ML-HSE06 + spin-orbit coupling predicts that the InGaAs (In fraction 0.8125)/In0.25Ga0.75As0.625Sb0.375 interface (substrate: In0.6875Al0.3125P(001)) (remark: this method failed a lab check) has a ΔEv (first layer relative to the second layer) of -0.3 eV.
ML-r²SCAN+rVV10 gives C15H14P2O (P-1, No. 2) a mh* of 9 m₀.
ML-r2SCAN meta-GGA gives the (110) surface of Cs2Ni3Se4 (Pmn21) an E_surf of 0.3 J/m2.
ML-r²SCAN with HSE06 band edges gives the Vac_O defect in Ho2O7SiTi (P-1, No. 2) (in the growth that favours it most) (remark: further charges may be stable) a defect formation energy E^f for a mid-gap Fermi level of -0.8 eV.
ML-r²SCAN+rVV10 predicts that La4Ti3O12(0001) (R-3) with a MnPt(001) (P4/mmm) overlayer (remark: this method failed a lab check) has an interface separation energy of 1.6 J/m2.
ML-r²SCAN+rVV10 with HSE06 band edges predicts that the Co_As defect in LaAs2 (lanthanum diarsenide) (P21/c, No. 14) (in the growth that favours it most) (remark: further charges may be stable) has a defect formation energy E^f for a mid-gap Fermi level of 2.1 eV.
ML-HSE06 hybrid DFT predicts that a (121)-oriented surface of F6MnV (P-1, No. 2) (from the bulk band edges) has an ionization potential of 8.2 eV.
ML-r2SCAN meta-GGA gives NiAgGe2 (Pnma) a Drude plasma energy ħΩ_p of 4.5 eV.
ML-r²SCAN with HSE06 band edges gives the F_O defect in trirutile magnesium ditantalate (in the growth that favours it most) (remark: further charges may be stable) a defect formation energy E^f for a mid-gap Fermi level of -1.1 eV.
ML-r2SCAN meta-GGA predicts that a (010)-oriented surface of Ca2Cu2GaLaO7 (Ima2, No. 46) (from the bulk band edges) has an ionization potential of 5.3 eV.
ML-r2SCAN meta-GGA predicts that paired Fe-on-Rh and Rh-on-Fe antisites in Fe3InRh4 (Im-3m, No. 229) (charge: 0) has a defect formation energy E_form of a closely spaced antisite pair of 0.4 eV.
ML-r²SCAN+rVV10 predicts that a (111)-oriented surface of La2NSn (Cccm, No. 66) has an E_surf of 0.8 J/m2.